Surrogate-model predictions

Within ML-predicted HSE06, a Be_{Hf}-Sr_{Hf} pair in baddeleyite-type HfO2 is found to have an E_bind ((Be_{Hf}–Sr_{Hf})^1+ from Be_{Hf}^1+ + Sr_{Hf}^0, positive if bound) of 1.95 eV. As on Al's site next to Sc on Al's site in alpha-Al2O3 (R-3c) was studied in ML-estimated HSE06, where its E_bind (Fermi energy at the conduction band edge, positive if bound) equals 0.6 eV. Within ML-estimated HSE06, a Be_{Si}-Cr_{i} pair in 4H-SiC is found to have an E_bind ((Be_{Si}–Cr_{i})^1- from Be_{Si}^2- + Cr_{i}^1+, positive if bound) of 2.17 eV. A Nb_{Zr}-Cl_{i} pair in m-ZrO2 was studied in surrogate HSE06, where its E_bind ((Nb_{Zr}–Cl_{i})^1+ from Nb_{Zr}^1+ + Cl_{i}^0, positive if bound) equals 0.12 eV. Within ML-HSE06, a Pd_{Si}-Te_{Si} pair in diamond cubic Si is found to have an E_bind (Fermi energy at the valence band edge, positive if bound) of 0.44 eV. A Bi_{C}-Mn_{i} pair in diamond (C) was studied in ML-HSE06, where its E_bind (neutral defects, positive if bound) equals 3.03 eV. A Se_{O}-O_{i} pair in alpha-quartz SiO2 was studied in surrogate HSE06, where its E_bind ((Se_{O}–O_{i})^1+ from Se_{O}^1+ + O_{i}^0, positive if bound) equals 3.21 eV. Within surrogate HSE06, Mg on W's site next to Mg on W's site in 2H-WS2 (P63/mmc) is found to have an E_bind ((Mg_{W}–Mg_{W})^0 from Mg_{W}^0 + Mg_{W}^0, positive if bound) of 1.59 eV. A Nb_{Mo}-Si_{Mo} pair in molybdenite (MoS2) (No. 194) was studied in surrogate HSE06, where its E_bind ((Nb_{Mo}–Si_{Mo})^2- from Nb_{Mo}^1- + Si_{Mo}^1-, positive if bound) equals -0.4 eV. Within ML-estimated HSE06, an I_{O}-Mg_{Ga} pair in InGaZnO4 (No. 10) (long-range-ordered alloy) is found to have an E_bind ((I_{O}–Mg_{Ga})^1+ from I_{O}^1+ + Mg_{Ga}^0, positive if bound) of 1.16 eV. Within ML-estimated HSE06, a N_{B}-Ta_{B} pair in hexagonal BN is found to have an E_bind (Fermi energy at the valence band edge, positive if bound) of -1.09 eV. A F_{N}-Zr_{Ga} pair in wurtzite GaN (No. 186) was studied in ML-predicted HSE06, where its E_bind (neutral defects, positive if bound) equals 0.56 eV. Within surrogate HSE06, a Be_{Zr}-H_{i} pair in zircon-type ZrSiO4 is found to have an E_bind (Fermi energy at mid-gap, positive if bound) of 1.93 eV. Within surrogate HSE06, a P_{Ga}-Zn_{Ga} pair in monoclinic Ga2O3 is found to have an E_bind (Fermi level at the host's own trapped hole's level, positive if bound) of 0.01 eV. Mg on Zn's site next to interstitial F in wurtzite ZnO (P63mc) was studied in ML-predicted HSE06, where its E_bind (Fermi energy at the valence band edge, positive if bound) equals 0.23 eV. Al on Sn's site next to Mg on Sn's site in α-SnO (P4/nmm) was studied in estimated HSE06, where its E_bind (neutral defects, positive if bound) equals 0.09 eV. Within ML-predicted HSE06, a P_{Si}-Zn_{Hf} pair in HfSiO4 (No. 141) is found to have an E_bind ((P_{Si}–Zn_{Hf})^1- from P_{Si}^1+ + Zn_{Hf}^2-, positive if bound) of 1 eV. An I_{O}-Re_{In} pair in bixbyite In2O3 was studied in ML-predicted HSE06, where its E_bind (Fermi energy at mid-gap, positive if bound) equals -1.21 eV. Within estimated HSE06, La on Si's site next to O on N's site in beta-Si3N4 (P63/m) is found to have an E_bind ((La_{Si}–O_{N})^1+ from La_{Si}^0 + O_{N}^1+, positive if bound) of 1.37 eV. A Lu_{Al}-Zn_{Al} pair in wurtzite AlN (No. 186) was studied in estimated HSE06, where its E_bind (Fermi energy at the conduction band edge, positive if bound) equals 0.05 eV. Within ML-estimated HSE06, a Cl_{O}-P_{Ge} pair in α-quartz GeO2 is found to have an E_bind ((Cl_{O}–P_{Ge})^2+ from Cl_{O}^1+ + P_{Ge}^1+, positive if bound) of -1 eV. Within estimated HSE06, Si on Al's site next to interstitial Mn in rhombohedral LaAlO3 (R-3c) is found to have an E_bind (neutral defects, positive if bound) of 0.81 eV. Within ML-HSE06, As on O's site next to N on O's site in cubic Sc2O3 (Ia-3) is found to have an E_bind ((As_{O}–N_{O})^2- from As_{O}^1- + N_{O}^1-, positive if bound) of -0.12 eV.